Estimates for ideal, clean interfaces

Co2Si(100) deposited on Ti5Te4(110)
functional: ML-estimated r²SCAN+rVV10
W_sep: 2.66 J m-2

Fd-3m YPt2(100) on Fm-3m Rb2Se(110)
functional: ML-estimated r²SCAN+rVV10
remark: this method failed a lab check: work of separation
W_sep: 1.16 J m-2

RuO2(110) deposited on Ag2F(10-10)
functional: ML-estimated r²SCAN+rVV10
W_sep: 1.24 J m-2

Imm2 Cu2GeTe3(121) on P63/mmc Tc(0001)
functional: ML-estimated r²SCAN+rVV10
W_sep: 2.43 J m-2